Q: What does ML-r2SCAN with HSE06's shift give for amorphous B88Bi12 oxide (remark: a learned potential made the glass; this method failed a lab check)?
A: The estimated Tauc bandgap E_g is 5.33 eV.

Q: What does ML-r2SCAN give for amorphous SiO2/HfO2 with an oxide layer of 50% Po and 50% Gd (remark: a learned potential made the glass; this method failed a lab check; the HfO2 is largely crystalline)?
A: The gate threshold voltage shift is -0.761 V.

Q: What does ML-r2SCAN+rVV10 give for a-(SnO₂)₀.₈₇₈(MgO)₀.₁₀₂(Ga₂O₃)₀.₀₂ (remark: a learned potential made the glass)?
A: The Young's modulus is 129 GPa.

Task: estimate the ML-r2SCAN+rVV10 result for C₁₀H₈Br₂CdAs₂ in Pmm2.
Answer: electron effective mass 2.04 m_0

Task: estimate the ML-r2SCAN result for Hf₅Sc₆VCo₃Ni₁₃ in Cmmm.
Answer: plasma energy 3.35 eV

Task: estimate the ML-r2SCAN result for Ni2La2PdPt2 in C2/m.
Answer: estimated electronic band gap 0.00 eV

Q: What does ML-r2SCAN give for the (11-20) surface of Sr3Pr2Mg4Si6Pd27 in P3m1?
A: The vacuum work function is 3.99 eV.

Q: What does ML-r2SCAN with hybrid band edges give for the interface between Si₀.₆Nb₀.₄O₂.₂ and GaN (remark: a learned potential made the glass; this method failed a lab check)?
A: The CBO (insulator relative to the semiconductor) is 1.58 eV.